{"compound": "Ti3CuSiNiC4", "space_group": "No. 107", "method": "ML-r2SCAN", "product of resistivity and electron mean free path along the most favourable axis [×10⁻¹⁶ Ω m²]": 18.5}
{"compound": "LaNbRuGa2", "space_group": "No. 119", "method": "ML-r2SCAN", "product of resistivity and electron mean free path along the most favourable axis [×10⁻¹⁶ Ω m²]": 13.7}
{"compound": "Zr2AgP", "space_group": "No. 38", "method": "ML-r2SCAN", "product of resistivity and electron mean free path along the most favourable axis [×10⁻¹⁶ Ω m²]": 11.7}
{"compound": "Ce2Co17Ta3", "space_group": "No. 166", "method": "ML-r2SCAN", "product of resistivity and electron mean free path along the most favourable axis [×10⁻¹⁶ Ω m²]": 19.6}
{"compound": "YCoC2", "space_group": "No. 76", "method": "ML-r2SCAN", "product of resistivity and electron mean free path along the most favourable axis [×10⁻¹⁶ Ω m²]": 151}
{"compound": "Nb3V4FeCu6W5", "space_group": "No. 164", "method": "ML-r2SCAN", "product of resistivity and electron mean free path along the most favourable axis [×10⁻¹⁶ Ω m²]": 15.8}
{"compound": "V9Sb2Te10", "space_group": "No. 166", "method": "ML-r2SCAN+rVV10", "product of resistivity and electron mean free path along the most favourable axis [×10⁻¹⁶ Ω m²]": 59.2}
{"compound": "CaSiRh2", "space_group": "P4/mmm", "method": "ML-r2SCAN", "product of resistivity and electron mean free path along the most favourable axis [×10⁻¹⁶ Ω m²]": 15.3}
{"compound": "Mg2Pd4CuSi3", "space_group": "P-4m2", "method": "ML-r2SCAN", "product of resistivity and electron mean free path along the most favourable axis [×10⁻¹⁶ Ω m²]": 11.2}
{"compound": "HfOs2Ge2", "space_group": "No. 139", "method": "ML-r2SCAN", "product of resistivity and electron mean free path along the most favourable axis [×10⁻¹⁶ Ω m²]": 10.5}
{"compound": "Zn3Ru2RhGa3", "space_group": "No. 189", "method": "ML-r2SCAN", "product of resistivity and electron mean free path along the most favourable axis [×10⁻¹⁶ Ω m²]": 11.0}
{"compound": "Ta2V3Ge", "space_group": "No. 166", "method": "ML-r2SCAN", "product of resistivity and electron mean free path along the most favourable axis [×10⁻¹⁶ Ω m²]": 10.4}